crystal & space group & system & functional & remark & result \\
\hline
Ba6ZnPbO8 & P-1 & - & ML-r2SCAN+rVV10 & - & CBM effective mass 1.3 m_0 \\
Al0.625Ga0.375P0.625Sb0.375/Ge interface on GaAs(110) & - & - & ML-HSE06 + spin-orbit coupling & this method failed a lab check & CBO (Ge − Al0.625Ga0.375P0.625Sb0.375) 0.0 eV \\
Mg3Ti2O7 & I4/mmm & (100) surface, from the bulk band edges & ML-HSE06 & - & ionization potential 6.8 eV \\
ScRe2/AlGaN2(10-10) interface & - & - & ML-r2SCAN & - & interface energy E_int 0.9 J/m² \\